Learned estimates of DFT results for real and hypothetical materials:

ML-r²SCAN run on tetragonal Sm2Ga4O9 (I4mm) finished: K = 144 GPa
ML-r²SCAN run on hexagonal SrRh4Ga6 (P-6m2) finished: cell volume per atom = 16.6 Å3/atom